Predictions of a model fitted to DFT (not calculations).

crystal & symmetry & case & method & remark & distance of the deepest charge transition level from the closer band edge [eV] \\
\hline
ferroelectric orthorhombic zirconia & - & substitutional Au impurity at the Zr site & ML-r2SCAN, against HSE06's band edges & - & 2.31 \\
neodymium(III) sulfide & No. 11 & substitutional Sr impurity at the Nd site & ML-r2SCAN, against HSE06's band edges & 4f levels left out & 0.311 \\